Crystal  Symmetry  Case  Functional  Remark  Estimated surface band gap [eV]
Cu(BF<sub>4</sub>)F  C2/c  (110) facet  ML-r²SCAN+U  -  1.65
Sr3Sc4O9  R-3m  (02-27) surface  ML-r2SCAN  -  3.07
SrAlO(BO<sub>3</sub>)  Pccn  (110) facet  ML-r2SCAN  -  4.51
BeS  P42/m  (120) surface  ML-r2SCAN  -  3.70
HgS<sub>2</sub>O<sub>7</sub>  P-1  (010) facet  ML-r2SCAN  -  3.00
PbDy₂PdO₅  P4/mbm, No. 127  (101) slab  ML-r2SCAN  4f levels left out  0.83
K4Ti3S14  C2/c  (11-1) surface  ML-r2SCAN  -  1.48
RbBaTiTaO6  P63/mmc  (10-10) surface  ML-r2SCAN  -  2.18